Compound, Space group, System, Method, Remark, Result
As2 Cu1 Lu1 Mg1, P3m1, -, ML-hybrid DFT (HSE06), -, estimated bandgap 0.82 eV
La1 Mg2 Y1(100) slab, Fm-3m, -, ML-r2SCAN+rVV10, -, surface energy γ 1.09 J/m2
Ca5Ga6O14, C2/m, temperature: 300, ML-DFT (r2SCAN), -, mean κ_lat at room temperature with no phonon–isotope scattering (r2SCAN phonon BTE) 2.84 W/m-K
Bi7 La1 O24 Sc8, R3, -, ML-DFT (r2SCAN), -, estimated bandgap 3.62 eV
K2 Li14 O18 Pb3 Si2, Immm, O-site F, ML-hybrid DFT (HSE06), further charges may be stable, acceptor ionization energy (0/-) 3.04 eV
crystalline GaRu deposited on a-ZrO2, -, -, ML-DFT (r2SCAN), a learned potential made the glass; this method failed a lab check, effective metal work function 4.24 eV
film of AgMg(110) on CaO(001), -, -, ML-r2SCAN+rVV10, this method failed a lab check, work of separation W_sep 0.71 J/m2
Ba1 Fe1 La1 Mo1 O6, Amm2, -, ML-DFT (r2SCAN), -, elastic shear modulus 75 GPa
Ca2 O4 Ti1, Pbam, Ti-site Fe, ML-hybrid DFT (HSE06), further charges may be stable, acceptor ionization energy (0/-) 1.36 eV
BiAlS2, C2/c, -, ML-DFT (r2SCAN), without LO-TO splitting, top zone-centre optical mode 409 cm-1
lead aluminum oxide glass (Al/(Pb+Al) = 0.43), -, -, ML-DFT (r2SCAN), a learned potential made the glass, low-frequency dielectric constant 15.4
InxAl1−xSb (x = 0.125)–HgxZn1−xS (x = 0.25) heterointerface on GaSb(001), -, -, ML-HSE06 with spin–orbit coupling, this method failed a lab check, ΔEv (In0.125Al0.875Sb relative to Hg0.25Zn0.75S) 1.00 eV
Ti9Ga4Si12Pt13W, I-42m, -, ML-DFT (r2SCAN), -, effective hole mass 1.65 m0
"tantalum barium bismuth oxide glass (Ba/(Ta+Ba+Bi) = 0.35, Bi/(Ta+Ba+Bi) = 0.26)", -, -, ML-r2SCAN+rVV10, a learned potential made the glass, Young's modulus of elasticity 47.9 GPa
H4 S4 Si6, P21/c, -, ML-r2SCAN+rVV10, -, effective hole mass 1.48 m0
Ca5Ge3 on Si(110), -, -, ML-DFT (r2SCAN), -, specific interface energy γi 0.44 J/m2